Task: estimate the ML-r²SCAN+rVV10 result for the (0001) surface of Sc2CS (space group P63/mmc).
Answer: surface energy 1.86 J/m²

Q: What does ML-r²SCAN+rVV10 give for amorphous As53Ga13Se34 (remark: a learned potential made the glass)?
A: The Young's modulus is 26.3 GPa.

Q: What does ML-r²SCAN+rVV10 give for Cs2Au3Se2S2 (space group Fmmm)?
A: The mean electron effective mass is 0.79 electron masses.

Q: What does ML-DFT (r2SCAN) give for the (11-22) surface of Sc10Nb2Ru3CN5 (space group P312)?
A: The surface energy is 1.74 J/m².

Task: estimate the ML-r²SCAN+rVV10 result for monolayer Bi2Se3 on Ti3C2Cl2.
Answer: unrelaxed work of separation 0.23 J/m²

Task: estimate the ML-r²SCAN+rVV10 result for bilayer CuS2NH2Br (remark: this method failed a lab check).
Answer: work of separation 0.304 J/m²

Q: What does ML-DFT (r2SCAN) give for the CoIn₂/Cd₂SeTe (110) metal-semiconductor junction?
A: The interface energy is 0.44 J/m².

Task: estimate the ML-DFT (r2SCAN) result for orthorhombic Ca₂Cu₅Al₅ (space group Pmmm, No. 47).
Answer: resistivity at 300 K 11.2 μΩ cm

Task: estimate the ML-DFT (r2SCAN) result for a dilute Sc impurity in cubic Ni (space group Fm-3m, No. 225).
Answer: heat of solution from its element -0.78 eV

Task: estimate the ML-RPBE result for the (10-10) surface of trigonal Ti₃VFe₂N₂ (space group P3m1, No. 156).
Answer: adsorption energy of N by RPBE -1.91 eV

Task: estimate the ML-r²SCAN+U result for monoclinic Er₂Ru₂O₇ (space group P2₁/c, No. 14).
Answer: formation energy -2.45 eV per atom

Task: estimate the ML-DFT (r2SCAN) result for the strontium–lanthanum anti-site defect pair in monoclinic Sr₂LaVO₆ (space group C2/m, No. 12) (charge: 0).
Answer: energy to exchange two nearby atoms 0.57 eV

Q: What does ML-DFT (r2SCAN) give for the (10-10) surface of trigonal BiTiSbO₆ (space group P-31c, No. 163) (from the bulk band edges)?
A: The ionization potential is 5.88 eV.

Q: What does ML-DFT (r2SCAN) give for the (116) surface of SrFe2Ge2 (space group I4/mmm)?
A: The surface energy is 1.01 J/m².

Task: estimate the ML-hybrid DFT (HSE06) result for Al on the Mg site (AlMg) in triclinic MgGe₂O₅ (space group P-1, No. 2) (remark: further charges may be stable).
Answer: transition level above valence band (+1/0) 4.69 eV

Task: estimate the ML-r²SCAN with HSE06 band edges result for C on the Sb site (CSb) in cubic Ga₈SbAs₇ (space group F-43m, No. 216) (in the growth limit that most favours this defect) (remark: further charges may be stable).
Answer: formation energy with Fermi level in mid gap 0.96 eV